Estimates, from a fitted model

Columns: ML-estimated formation enthalpy per atom [eV/atom]; ML-estimated mean atomic volume [Å³ per atom]; ML-estimated room-temperature thermal conductivity [W/(m K)]; ML-estimated bulk modulus K [gigapascals]; ML-estimated Debye temperature [K]
Sc2CuO4: -3.0 11.09 7.1 160 520
As2 O7 W1: -1.7 13.90 2.7 42 312
O13 S2 Se2 Zn3: -1.5 12.74 1.4 47 344
Ag3 As1 Ga4: -0.05 18.65 18 71 204
I1 O1 Tb1 [P4/nmm, No. 129]: -3.0 23.9 2.8 40 206
Br2 I4 Ni3: -0.44 28.0 1.9 19 142
Pb1 W4: 0.28 17.10 21 220 265
Rb2GaBr5: -1.6 34.8 0.55 12 127